Machine-learning estimates for materials that may not exist.

| compound | functional | remark | predicted Tauc gap [eV] |
|---|---|---|---|
| amorphous Ti69Sr26La5 oxide | ML-r2SCAN with HSE06's shift | a learned potential made the glass; this method failed a lab check | 4.3 |
| amorphous Sb27Te61S12 | ML-r2SCAN with HSE06's shift | a learned potential made the glass; this method failed a lab check | 0.6 |
| (TiO2)0.58(SiO2)0.42 glass | ML-r2SCAN with HSE06's shift | a learned potential made the glass; this method failed a lab check | 4.4 |
| amorphous La46Hf44Al10 oxide | ML-r2SCAN with HSE06's shift | a learned potential made the glass; this method failed a lab check | 5.5 |
| amorphous Zr71Hf29 oxynitride with 50% N | ML-r2SCAN with HSE06's shift | a learned potential made the glass; this method failed a lab check | 3.0 |
| (TiO2)0.883(Al2O3)0.084(Bi2O3)0.017(Ta2O5)0.017 glass | ML-r2SCAN with HSE06's shift | a learned potential made the glass; this method failed a lab check | 4.0 |
| a-Si-B-Zr-O-N (cation ratio Si:B:Zr = 61:23:16, N/(N+O) = 0.4) | ML-r2SCAN with HSE06's shift | a learned potential made the glass; this method failed a lab check | 4.0 |
| Si0.59Ca0.34Zr0.07O0.745N0.61 glass | ML-r2SCAN with HSE06's shift | a learned potential made the glass; this method failed a lab check | 4.2 |
| (HfO2)0.63(MgO)0.24(TiO2)0.09(SiO2)0.04 glass | ML-r2SCAN with HSE06's shift | a learned potential made the glass; this method failed a lab check | 4.5 |
| (Al2O3)0.375(BaO)0.438(Nb2O5)0.156(Ga2O3)0.031 glass | ML-r2SCAN with HSE06's shift | a learned potential made the glass; this method failed a lab check | 4.9 |
| Si22Te9Se69 glass (at.%) | ML-r2SCAN with HSE06's shift | a learned potential made the glass; this method failed a lab check | 1.6 |
| Zn56Sb24Se20 glass (at.%) | ML-r2SCAN with HSE06's shift | a learned potential made the glass; this method failed a lab check | 0.9 |
| (SnO2)0.576(GeO2)0.377(In2O3)0.047 glass | ML-r2SCAN with HSE06's shift | a learned potential made the glass; this method failed a lab check | 2.6 |
| amorphous Ta46Ge36Ni11Ti7 oxide | ML-r2SCAN with HSE06's shift | a learned potential made the glass; this method failed a lab check | 4.7 |
| (Nb2O5)0.384(Al2O3)0.216(ZrO2)0.4 glass | ML-r2SCAN with HSE06's shift | a learned potential made the glass; this method failed a lab check | 4.3 |
| Ge7Sb11Te75S7 glass (at.%) | ML-r2SCAN with HSE06's shift | a learned potential made the glass; this method failed a lab check | 0.6 |
| Zr0.57La0.22Mg0.14Nb0.07O1.482N0.202 glass | ML-r2SCAN with HSE06's shift | a learned potential made the glass; this method failed a lab check | 3.8 |
| (SiO2)0.863(B2O3)0.053(CaO)0.084 glass | ML-r2SCAN with HSE06's shift | a learned potential made the glass; this method failed a lab check | 7.4 |
| Ge16Te77Se7 glass (at.%) | ML-r2SCAN with HSE06's shift | a learned potential made the glass; this method failed a lab check | 0.6 |
| Zr0.41Al0.35Y0.2Hf0.04O0.609N0.744 glass | ML-r2SCAN with HSE06's shift | a learned potential made the glass; this method failed a lab check | 3.3 |
| amorphous Zn37Sb31Se32 | ML-r2SCAN with HSE06's shift | a learned potential made the glass; this method failed a lab check | 0.9 |
| amorphous Sb39Sn39Te22 | ML-r2SCAN with HSE06's shift | a learned potential made the glass; this method failed a lab check | 0.3 |
| amorphous Ge16Ga8Se76 | ML-r2SCAN with HSE06's shift | a learned potential made the glass; this method failed a lab check | 1.6 |
| amorphous Sn60Al25Si15 oxide | ML-r2SCAN with HSE06's shift | a learned potential made the glass; this method failed a lab check | 3.0 |
| (ZrO2)0.458(HfO2)0.335(B2O3)0.117(SiO2)0.089 glass | ML-r2SCAN with HSE06's shift | a learned potential made the glass; this method failed a lab check | 5.4 |
| Si0.61La0.33Zn0.06O1.247N0.352 glass | ML-r2SCAN with HSE06's shift | a learned potential made the glass; this method failed a lab check | 4.9 |
| Ge17Se45S38 glass (at.%) | ML-r2SCAN with HSE06's shift | a learned potential made the glass; this method failed a lab check | 1.9 |
| Al0.66Si0.24Y0.1O0.513N0.738 glass | ML-r2SCAN with HSE06's shift | a learned potential made the glass; this method failed a lab check | 4.4 |
| B0.5Si0.5O1.572N0.118 glass | ML-r2SCAN with HSE06's shift | a learned potential made the glass; this method failed a lab check | 6.6 |
| amorphous Zr45Ti33Bi22 oxide | ML-r2SCAN with HSE06's shift | a learned potential made the glass; this method failed a lab check | 3.9 |
| Ga93Si7 glass (at.%) | ML-r2SCAN with HSE06's shift | a learned potential made the glass; this method failed a lab check | 1.1 |
| (Lu2O3)0.516(HfO2)0.438(Al2O3)0.047 glass | ML-r2SCAN with HSE06's shift | a learned potential made the glass; this method failed a lab check | 5.4 |